N₇Sc₃TeZr₂ [P4mm], zirconium–nitrogen anti-site defect pair, charge: 0 / ML-r2SCAN / energy to exchange two nearby atoms: 6.58 eV
YMo(PO4)3 [P21/c] / ML-r2SCAN / shear modulus: 35.1 GPa
Si [I4₁/amd], dilute La impurity / ML-r2SCAN / heat of solution from its element: 1.23 eV
La₂O₂Se [P3̄m1], fluorine-on-selenium substitution (F(Se)) / ML-HSE06 (remark: further charges may be stable) / transition level above valence band (+1/0): 3.22 eV
BrCl₃H₁₂OP₁₅ [P2₁] / ML-HSE06 / estimated band gap: 2.76 eV
HfN₄Pd₄Ti₇ [P6₃/mmc] / ML-r2SCAN / plasma frequency: 2.90 eV
niobium titanium zirconium lanthanum oxide glass (Ti/(Nb+Ti+Zr+La) = 0.24, Zr/(Nb+Ti+Zr+La) = 0.23, La/(Nb+Ti+Zr+La) = 0.12) / ML-r2SCAN (remark: a learned potential made the glass) / static dielectric constant: 25.1
Ac₂CuRbSe₃Te [P1̄] / ML-r2SCAN+rVV10 / shear modulus: 18.1 GPa